Formula, Space group, Theory, "ωp,min [eV]"
tetragonal Cu₃Ga₆ZnTi₆Y, I4̄m2, ML-r2SCAN meta-GGA, 1.12
Sc4Ta2Si3C3, C2/c, ML-r2SCAN meta-GGA, 1.91
monoclinic NiSbSe, P2₁/c, ML-r2SCAN meta-GGA, 2.87
orthorhombic Ga₃Ru₂La, Cmcm, ML-r2SCAN meta-GGA, 2.97
tetragonal Ga₃Ag₄ZnCa₂, P4̄m2, ML-r2SCAN meta-GGA, 5.07
monoclinic SnGa₃Pd, P2₁/m, ML-r2SCAN meta-GGA, 5.07
tetragonal Au₅SiPd, P4/mmm, ML-r2SCAN meta-GGA, 6.11
VRhGe, P1, ML-r2SCAN meta-GGA, 1.08
triclinic Co₂ZnFe₃, P1, ML-r2SCAN meta-GGA, 5.39
O3HfNb3N8, R-3m, ML-r2SCAN meta-GGA, 1.23
tetragonal Co₃Ti₂Y, P4/mmm, ML-r2SCAN meta-GGA, 2.41
rhombohedral ZnAlNiSr, R3m, ML-r2SCAN meta-GGA, 2.26
tetragonal Rh₈Pd₄Ca, I4/mmm, ML-r2SCAN meta-GGA, 3.60
SrMn3Zn2Pd34Pt, P4/nmm, ML-r2SCAN meta-GGA, 3.29
orthorhombic As₃Mg₂Si, Cmcm, ML-r2SCAN meta-GGA, 1.07
tetragonal MnZrHf₄Sb₂, I4/mcm, ML-r2SCAN meta-GGA, 1.97
monoclinic RuZrSc, Cm, ML-r2SCAN meta-GGA, 2.60
tetragonal Ga₂Ir₂FeMnAl₂, P4̄m2, ML-r2SCAN meta-GGA, 2.79
rhombohedral GeSi₂Te₃, R3m, ML-r2SCAN+rVV10, 0.73
orthorhombic Er₃Al₈Sb₂PtW, Immm, ML-r2SCAN meta-GGA, 1.93
monoclinic GaZnZr₂Sm₂, P2/m, ML-r2SCAN meta-GGA, 1.86
Ca4Sm2Mg2Al53Cr7, P-62m, ML-r2SCAN meta-GGA, 2.09
orthorhombic CuCo₆Ta₅, Immm, ML-r2SCAN meta-GGA, 2.14
orthorhombic CaPdAu₂, Fmmm, ML-r2SCAN meta-GGA, 3.88